tetragonal Ca₂In₂La (P4/mbm, No. 127) | ML-r²SCAN | plasmonic quality −ε1/ε2 at 633 nm: 0.5
triclinic Ga₄NiRu₂Y (P1̄, No. 2) | ML-r²SCAN | plasmonic quality −ε1/ε2 at 633 nm: 0.1
orthorhombic AgAl₃Ir₂TiZr₂ (Amm2, No. 38) | ML-r²SCAN | plasmonic quality −ε1/ε2 at 633 nm: 0.0
tetragonal AgAs₄Bi₂Pd₃ (P4̄m2, No. 115) | ML-r²SCAN | plasmonic quality −ε1/ε2 at 633 nm: 0.2
monoclinic AlCo₂Nb₅ (C2, No. 5) | ML-r²SCAN | plasmonic quality −ε1/ε2 at 633 nm: 0.1
Ba2Pd7In3 (P2/m) | ML-r²SCAN | plasmonic quality −ε1/ε2 at 633 nm: 0.2
La3Mg2Ga4 (C2/m) | ML-r²SCAN | plasmonic quality −ε1/ε2 at 633 nm: 0.0
tetragonal In₂Mg₂Pd (I4₁/amd, No. 141) | ML-r²SCAN | plasmonic quality −ε1/ε2 at 633 nm: 1.2
tetragonal AlNi₃Sc₄Ti₃Zn (P4/mmm, No. 123) | ML-r²SCAN | plasmonic quality −ε1/ε2 at 633 nm: 0.1
La2Ag3Ga (Pmm2) | ML-r²SCAN | plasmonic quality −ε1/ε2 at 633 nm: 0.6
cubic AlBaN (P2₁3, No. 198) | ML-r²SCAN | plasmonic quality −ε1/ε2 at 633 nm: 0.0
orthorhombic In₂Ni₃Sn (Pmma, No. 51) | ML-r²SCAN | plasmonic quality −ε1/ε2 at 633 nm: 0.4
orthorhombic Ag₁₁Au₆Ba₅Cu₂ (Pca2₁, No. 29) | ML-r²SCAN | plasmonic quality −ε1/ε2 at 633 nm: 0.6
hexagonal Cu₂Pt (P6/mmm, No. 191) | ML-r²SCAN | plasmonic quality −ε1/ε2 at 633 nm: 0.5
trigonal La₂Mn₃PdSn₂ (P3m1, No. 156) | ML-r²SCAN | plasmonic quality −ε1/ε2 at 633 nm: 0.0
hexagonal Ca₃Ni₈Sb₄ (P6₃mc, No. 186) | ML-r²SCAN | plasmonic quality −ε1/ε2 at 633 nm: 0.2